Estimates for ideal, clean interfaces

Ir(001) on a Zr-terminated CaZrO3(010) (orthorhombic perovskite structure) substrate; ML-estimated r2SCAN+rVV10 (remark: this method failed a lab check: a work of adhesion's change between two substrates); work of separation W_sep 1.84 J/m²
R-3m HgIn(01-12) on F-43m BP(100); ML-estimated r2SCAN+rVV10 (remark: this method failed a lab check: work of separation); work of separation W_sep 1.88 J/m²
Pt2Si3(0001)/CuS2(110) stack; ML-estimated r2SCAN+rVV10; work of separation W_sep 1.39 J/m²
Cu(111)/cubic C(110) stack; ML-estimated r2SCAN+rVV10 (remark: this method failed a lab check: work of separation); work of separation W_sep 3.27 J/m²
P6/mmm LaGa2(10-11) on Fm-3m Li2O(111); ML-estimated r2SCAN+rVV10 (remark: this method failed a lab check: work of separation); work of separation W_sep 0.62 J/m²
P63/mmc Zn(10-10) on Pm-3n V3Ge(100); ML-estimated r2SCAN+rVV10; work of separation W_sep 2.93 J/m²
RhF3(01-12)/Ca2Ga2O5(010) stack; ML-estimated r2SCAN+rVV10; work of separation W_sep 2.22 J/m²
YSi(111)/BeAl2O4(100) stack; ML-estimated r2SCAN+rVV10 (remark: this method failed a lab check: work of separation); work of separation W_sep 1.74 J/m²
P63/mcm Ti5Si3(10-10) on I4/mcm Nb5Ge3(110); ML-estimated r2SCAN+rVV10; work of separation W_sep 4.28 J/m²
PtAl(111)/TaS2(0001) stack; ML-estimated r2SCAN+rVV10; work of separation W_sep 1.41 J/m²
P-31m Ta2N(0001) on Fd-3m LaPt2(111); ML-estimated r2SCAN+rVV10; work of separation W_sep 3.81 J/m²
MoP(10-11)/ZrS3(001) stack; ML-estimated r2SCAN+rVV10 (remark: this method failed a lab check: work of separation); work of separation W_sep 1.25 J/m²